Learned estimates of DFT results for known or invented materials:

[ML-r2SCAN] amorphous (BaO)₀.₆₈₄(In₂O₃)₀.₃₁₆ (remark: a learned potential made the glass): dielectric constant κ (static) = 15.3
[ML-r2SCAN] PdAl₂S₃(0001) surface (space group P3̄m1): WF = 5.60 eV